## β-(Al0.625Ga0.375)2O3/β-Al0.25In0.25Ga1.5O3 interface, pseudomorphic on β-In0.5Ga1.5O3(001)
an ML model of a dielectric-dependent hybrid with spin–orbit coupling results
remark: this method failed a lab check
valence band offset (β-Al1.25Ga0.75O3 relative to β-Al0.25In0.25Ga1.5O3): -0.2 eV

## trigonal HgFe2 in P-3m1, No. 164
ML-PBEsol with spin–orbit coupling results
electron-phonon resistivity at 300 K: 13 μΩ cm

## melt-quenched amorphous silicon yttrium oxynitride (Si<sub>0.81</sub>Y<sub>0.19</sub>O<sub>1.096</sub>N<sub>0.54</sub>)
ML-r²SCAN+rVV10 results
remark: a learned potential made the glass
ΔE_form: -2.4 eV/atom

## cubic tungsten dinitride (WN2) in Pn-3m, No. 224
ML-r2SCAN meta-GGA results
average electron effective mass: 0.27 m_e

## BaSnO3(100) deposited on Y2SiO5(10-1)
ML-r²SCAN+rVV10 results
remark: this method failed a lab check
work of separation per unit area: 1.5 J/m2

## Nb2O5–TeO2–PbO–SiO2 glass (27.4 mol% Nb2O5, 33.1 mol% TeO2, 31.8 mol% PbO, 7.6 mol% SiO2)
ML-r²SCAN+rVV10 results
remark: a learned potential made the glass
density (d): 5.6 g/cm^3

## rhombohedral KTmS2 in R-3m, No. 166, (0001) surface plane, from the bulk band edges
ML-r²SCAN+rVV10 results
remark: 4f levels left out
IP: 2.0 eV

## rhombohedral Ag2NiTi2S6 in R3, No. 146
ML-r2SCAN meta-GGA results
average electron effective mass: 2.2 m_e